boron monoselenide (0001) surface (R-3m), from the bulk band edges by ML-HSE06 → valence band maximum below the vacuum level 5.31 eV
Al₂GeTe (110) surface (I-42d), from the bulk band edges by ML-HSE06 → valence band maximum below the vacuum level 5.22 eV
RhPO4 (Imma), (110) surface, from the bulk band edges by ML-r2SCAN+U → valence band maximum below the vacuum level 6.91 eV
Ba₄Pd₃O₉ (110) surface (P1), from the bulk band edges by ML-r2SCAN → valence band maximum below the vacuum level 3.33 eV
BiBr₂ (101) surface (Pnna), from the bulk band edges by ML-r2SCAN+rVV10 → valence band maximum below the vacuum level 6.17 eV
CaZrSiO₅ (131) surface (C2/c), from the bulk band edges by ML-HSE06 → valence band maximum below the vacuum level 8.22 eV
CsPuF₅ (010) surface (C2/c), from the bulk band edges by ML-HSE06 → valence band maximum below the vacuum level 7.41 eV
Fe₂Ac₂O₅ (01-1) surface (P-1), from the bulk band edges by ML-r2SCAN+U → valence band maximum below the vacuum level 3.67 eV
Ca3AsN (C2/m), (110) surface, from the bulk band edges by ML-r2SCAN+rVV10 → valence band maximum below the vacuum level 2.64 eV
AgMn(SeO₄)₂ (101) surface (C2/m), from the bulk band edges by ML-HSE06 → valence band maximum below the vacuum level 8.10 eV
Mg₂HgSe₃ (001) surface (P-4m2), from the bulk band edges by ML-r2SCAN+rVV10 → valence band maximum below the vacuum level 5.98 eV
TlSb(SO₄)₂ (0001) surface (P-3), from the bulk band edges by ML-HSE06 → valence band maximum below the vacuum level 6.83 eV
Ca₂MgCdNiS₆ (001) surface (P2/m), from the bulk band edges by ML-r2SCAN+rVV10 → valence band maximum below the vacuum level 5.84 eV
Pr₂S₂Te (001) surface (I4/mmm), from the bulk band edges by ML-r2SCAN (remark: 4f levels left out) → valence band maximum below the vacuum level 5.95 eV
Ba₄PtS₆ (11-20) surface (R-3c), from the bulk band edges by ML-r2SCAN → valence band maximum below the vacuum level 3.66 eV
YbTaO4 (P2/c), (10-1) surface, from the bulk band edges by ML-HSE06 → valence band maximum below the vacuum level 8.54 eV